Machine-learning estimates, not calculations

ML-predicted r2SCAN+rVV10 gives P63/mmc Be(0001) on Pm-3n V3Sb(100) a W_sep of 2.97 J m⁻².